interface between CrSi and AlGaSb2 (110); ML-r²SCAN with HSE06 band edges (remark: this method failed a lab check); Φ_Bn 0.35 eV
SrMg (111) [Pm-3m]/MoNi2 (101) [I4/mmm] stack; ML-r²SCAN+rVV10 (remark: this method failed a lab check); work of interfacial separation 2.89 J/m^2
a-Hf15.3La7.8Si7.1Al5.3O64.5; ML-r²SCAN+rVV10 (remark: a learned potential made the glass); ρ 6.50 g/cm3
Be13Si2P6 (space group I-43m, cubic); ML-DFT-r2SCAN; static dielectric constant ε_0 18.5
nickel orthosilicate (111) surface (space group Fd-3m, cubic), from the bulk band edges; ML-r²SCAN+U; ionization potential (IP) 4.64 eV
ruthenium diphosphide (space group Pnnm, orthorhombic); ML-DFT-r2SCAN; electronic part of the relative permittivity (ε_el) 17.8
ThGe2 (space group P6/mmm); ML-r²SCAN+rVV10; shear modulus 39.5 GPa
Li3BF6 (01-12) surface (space group R-3, rhombohedral); ML-DFT-r2SCAN; surface energy σ 0.38 J/m^2
interface of InxAl1−xAs (x = 0.9375) with Hg0.5Zn0.5Se0.3125Te0.6875 on a (110) GaSb substrate; ML-HSE06 + SOC (remark: this method failed a lab check); barrier height for holes going from In0.9375Al0.0625As to Hg0.5Zn0.5Se0.3125Te0.6875 -0.09 eV
HoCoAl2 (space group Cmcm, orthorhombic); ML-DFT-r2SCAN; bulk modulus B_0 96 GPa
Sn6Bi2Ir3PdO2 (space group I4_1/a, tetragonal); ML-DFT-r2SCAN (remark: without LO-TO splitting); top zone-centre optical mode 395 1/cm
FePt (101) [P4/mmm]/KAuO2 (010) [Pmmm] interface; ML-r²SCAN+rVV10 with HSE06 band edges (remark: this method failed a lab check); Φ_Bn 1.86 eV
amorphous SiO2/HfO2 with a mixed-oxide dipole layer (50% Yb, 50% Zr, 10.9×10¹⁴ cations/cm²); ML-DFT-r2SCAN (remark: a learned potential made the glass; this method failed a lab check; the HfO2 is largely crystalline); ΔV_th -0.148 V
Ag alloyed with H (T = 600 K); ML-DFT-r2SCAN; ΔG_seg (bulk → GB) 0.00 eV
PtSn4 on Si(001), with segregated Sc; ML-r²SCAN with HSE06 band edges (remark: this method failed a lab check); Φ_Bn 0.40 eV
Y2Rh4CoSi3 (space group P-4m2), Co and Si on each other's sites, charge: 0; ML-DFT-r2SCAN; ΔE for site exchange of a nearby atom pair 0.65 eV
Cd4BeSe5 (space group Pmm2, orthorhombic); ML-DFT-HSE06; electronic part of the relative permittivity (ε_el) 5.97
Sr3LaGe3ClO10 (space group P1, triclinic), neutral germanium vacancy, Ge-rich conditions; ML-DFT-r2SCAN; formation enthalpy 7.60 eV
P6/mmm ThNi2(0001) on P4/nmm PrOBr(001), fit 2; ML-r²SCAN+rVV10 with HSE06 band edges (remark: this method failed a lab check; 4f levels left out); Φ_Bn 1.81 eV
Zr8Si2B7 (01-16) surface (space group P-3m1, trigonal); ML-DFT-r2SCAN; workfunction 3.72 eV
ordered Ba0.5Ca0.5ZrO3 (010) surface (space group Imm2, orthorhombic); ML-r²SCAN+rVV10; ionization potential (IP) 5.39 eV
SbMgO3 (space group R-3, rhombohedral); ML-r²SCAN+rVV10; bulk modulus B_0 138 GPa
Cr4Si3Ir2Rh9 (space group P-4b2, tetragonal); ML-DFT-r2SCAN; predicted band gap 0.00 eV
interface between PdGe and InGaP2 (110); ML-DFT-r2SCAN; interfacial energy 0.74 J/m^2
Ti4ZrInSb2 (21-30) surface (space group P6_3mc, hexagonal); ML-DFT-r2SCAN; surface energy σ 1.42 J/m^2
indium tantalate (space group Pmm2, orthorhombic), iron-for-tantalum substitution; ML-r²SCAN with HSE06 band edges (remark: further charges may be stable); transition level ε(0/-) measured from the VBM 1.57 eV
Cs2NaScF6 (space group Fm-3m), Gd on Na's site; ML-r²SCAN with HSE06 band edges (remark: further charges may be stable; 4f levels left out); transition level ε(+/0) measured from the VBM 7.77 eV
Cs2NpBr2Cl4 (space group I4/mmm, tetragonal); ML-r²SCAN+rVV10; effective mass of electrons 12.4 m0
Ag3Sn (001) [Pmmn]/SnSe2 (0001) [P-3m1] stack; ML-r²SCAN+rVV10 (remark: this method failed a lab check); work of interfacial separation 0.69 J/m^2
Y7P3S2 (space group P-3m1, trigonal); ML-DFT-r2SCAN; enthalpy of formation -1.70 eV per atom
TbFeAl2 (010) surface (space group Cmcm, orthorhombic); ML-DFT-r2SCAN; workfunction 2.74 eV
a-Si26.2P6.1O67.7; ML-r²SCAN+rVV10 (remark: a learned potential made the glass); formation energy E_f -2.81 eV per atom